Surrogate-model predictions:

formula; space group; case; method; remark; result
a-SiO2/a-HfO2 heterostructure with a ternary oxide interlayer of 50 cation% Nb and 50 cation% Gd at a cation sheet density of 3.6×10¹⁴ cm⁻²; -; -; ML-r²SCAN; "a learned potential made the glass; this method failed a lab check; the HfO2 is largely crystalline"; Vt shift -0.207 V
inverse spinel magnesium indium sulfide; Imma; S–Mg exchange defect, charge: 0; ML-r2SCAN+rVV10; -; ΔE for site exchange of a nearby atom pair 4.42 eV
Rb5SiP3; P21/c; -; ML-r2SCAN+rVV10; -; predicted bandgap 1.24 eV
Sr7Ca21Ge11Rh12; R3m; -; ML-r²SCAN; -; plasma frequency ωp 1.56 eV
Sc0.6Al0.4O1.5/InGaSb2 interface; -; -; ML-r2SCAN with hybrid band edges; "a learned potential made the glass; this method failed a lab check"; conduction band discontinuity (Sc0.6Al0.4O1.5 relative to InGaSb2) 3.10 eV
Sr3VP3O; P-1; -; ML-HSE06; -; predicted bandgap 1.60 eV
InxGa1−xSb (x = 0.1875)–In0.0625Al0.1875Ga0.75Sb heterointerface (substrate: In0.5Al0.5Sb(001)); -; -; ML-HSE06+SOC; this method failed a lab check; valence band offset (In0.1875Ga0.8125Sb relative to In0.0625Al0.1875Ga0.75Sb) 0.06 eV
Ag4(SeO4)Te; P213; -; ML-r²SCAN; -; high-frequency dielectric constant ε∞ 7.05
CoGaF5; C2/c; -; ML-r2SCAN+U+rVV10; -; electron band mass 4.7 mₑ
BaLaNb2O3N3; Pm; -; ML-r²SCAN; -; static εr 64.4
La2O(O2)2; C2/m; (001) surface; ML-r²SCAN; -; ionization energy 5.70 eV
NbAu2 (10-10) (P6/mmm) on top of RbCl (110) (Fm-3m); -; -; ML-r2SCAN+rVV10; this method failed a lab check; interface separation energy 0.79 J/m2
La5NdZr4Ag2Se4O30; P-3; -; ML-HSE06; 4f levels left out; predicted bandgap 3.68 eV
Li2SiGeSe4; R3m; -; ML-r²SCAN; -; effective mass of holes 0.58 mₑ
AgZr2F11; Ibam; -; ML-HSE06; -; predicted bandgap 2.66 eV
In0.5625Al0.4375As/AlAs0.3125P0.0625Sb0.625 on InAs0.125P0.875(001); -; -; ML-HSE06+SOC; this method failed a lab check; conduction band offset (AlAs0.3125P0.0625Sb0.625 relative to In0.5625Al0.4375As) 0.50 eV
FeRhO3; P-62c; C-on-O substitution (C_{O}); ML-r2SCAN with HSE06 band edges; further charges may be stable; (0/+) level relative to the valence band maximum 0.92 eV
amorphous In12Al8S73Se7; -; -; ML-r2SCAN+rVV10; a learned potential made the glass; energy of formation -0.30 eV atom⁻¹
BaNi in contact with SiO2; -; -; ML-r²SCAN; a learned potential made the glass; work of adhesion Wad for rigid separation 2.09 J/m2
Ba2TePd6SeBr2O8; P3; (0001) surface; ML-r²SCAN; -; surface energy per unit area 0.33 J/m2
Hf (hafnium); P6_3/mmc; Rh at infinite dilution; ML-r²SCAN; -; solution energy E_sol (elemental solute reference) -0.20 eV
1L-ZrS2/TiTe2 interface; -; -; ML-r2SCAN+rVV10; -; work of adhesion W_adh for rigid separation 0.26 J/m2
La4MgAg; P4/mmm; -; ML-r²SCAN; -; formation energy from the elements -0.12 eV atom⁻¹
RbLiIn2Te4; R-3c; -; ML-HSE06; -; predicted bandgap 1.38 eV
Sn (110) (I4_1/amd) on top of Ti4O5 (001) (I4/m); -; -; ML-r2SCAN+rVV10; this method failed a lab check; interface separation energy 1.35 J/m2
amorphous In62Sn17Ti12Ga9 oxide; -; -; ML-r2SCAN+rVV10; a learned potential made the glass; energy of formation -1.99 eV atom⁻¹
Y4In2O9; C2/m; (31-2) surface; ML-r²SCAN; -; ionization energy 5.75 eV
CdTe (110) with a MoN overlayer; -; -; ML-r²SCAN; -; interface energy -2.03 J/m2
KScAs2Se3S4; C2; -; ML-r2SCAN+rVV10; -; electron band mass 0.73 mₑ
Tl4BaNi3F12; Im-3m; -; ML-r²SCAN; -; predicted bandgap 3.28 eV
Al8F25; P-42m; -; ML-r²SCAN; -; modulus of elasticity in shear 62 GPa
Ce2Mn3C3O12; P-3m1; at 300 K; ML-r2SCAN+U; -; isotope-pure lattice thermal conductivity (LTC) 2.35 W/m-K